# Learned estimates of DFT results for possibly hypothetical materials

When melt-quenched amorphous B–Ta–Ge–O–N (17.8 at.% B, 11.1 at.% Ta, 10.7 at.% Ge, 30.3 at.% O and 30.3 at.% N) is calculated with ML-r2SCAN+rVV10 (remark: a learned potential made the glass), the density ρ is 5.20 g/cm^3.
We ran ML-r2SCAN+rVV10 on melt-quenched amorphous Si16.7B13.2P4.9O65.3 (remark: a learned potential made the glass) and found that its density ρ is 2.13 g/cm^3.
When melt-quenched amorphous Hf–Sc–Zr–O–N (30.2 at.% Hf, 4.7 at.% Sc, 4.3 at.% Zr, 30.4 at.% O and 30.4 at.% N) is calculated with ML-r2SCAN+rVV10 (remark: a learned potential made the glass), the density ρ is 8.93 g/cm^3.
When amorphous Ti68Nb32 oxide is calculated with ML-r2SCAN+rVV10 (remark: a learned potential made the glass), the density ρ is 4.17 g/cm^3.